ML estimates for possibly hypothetical materials:

Calculations on a cadmium telluride/MgSeTe (Te fraction 0.75) heterostructure, coherently strained to (001)-oriented CdTe with ML-HSE06+SOC (remark: this method failed a lab check) yield a hole barrier from the first layer into the second of 0.65 eV.
Calculations on an InGaP (In fraction 0.625)/InAlP (In fraction 0.1875) heterostructure, coherently strained to (001)-oriented GaAs with ML-HSE06+SOC (remark: this method failed a lab check) yield a hole barrier from the first layer into the second of 0.40 eV.